Learned estimates of DFT results for known or invented materials:

NaNdTe2(10-14) slab (R-3m); ML-r2SCAN+rVV10 (remark: 4f levels left out); ionization potential (IP): 5.00 eV
Rb2Hf7O15 (C2/m), (100) surface; ML-r2SCAN meta-GGA; ionization potential (IP): 5.13 eV
InGa3Bi12O24(120) slab (P2/c); ML-r2SCAN meta-GGA; ionization potential (IP): 5.19 eV
RhGeTe(001) slab (Pbca); ML-r2SCAN+rVV10; ionization potential (IP): 5.23 eV
SrAgSb(10-13) slab (P63/mmc); ML-r2SCAN meta-GGA; ionization potential (IP): 3.02 eV
LiBiS2(0001) slab (P3m1); ML-r2SCAN meta-GGA; ionization potential (IP): 5.02 eV
La3SbO3(110) slab (P42/mnm); ML-r2SCAN meta-GGA; ionization potential (IP): 2.59 eV
Ba6SrCuSn8O24(010) slab (Cmcm); ML-r2SCAN meta-GGA; ionization potential (IP): 4.54 eV
KPO2F2 (Pnma), (210) surface; ML-r2SCAN meta-GGA; ionization potential (IP): 7.56 eV
In2S3 (indium sulfide) (R32), (0001) slab; ML-r2SCAN+rVV10; ionization potential (IP): 6.67 eV
Sr2CuCrO3S (P4/nmm), (001) surface; ML-r2SCAN meta-GGA; ionization potential (IP): 3.11 eV
CdBeO2 (Pmc21), (120) surface; ML-r2SCAN meta-GGA; ionization potential (IP): 5.83 eV
Mg2GeO4 (Pnma), (010) surface; ML-r2SCAN meta-GGA; ionization potential (IP): 6.50 eV
Al5As3Te3(10-1) slab (P21); ML-r2SCAN+rVV10; ionization potential (IP): 5.48 eV
KCdP(10-10) slab (P63/mmc); ML-r2SCAN meta-GGA; ionization potential (IP): 2.91 eV
Na3Li(CN2)2(21-31) slab (R-3); ML-r2SCAN meta-GGA; ionization potential (IP): 4.15 eV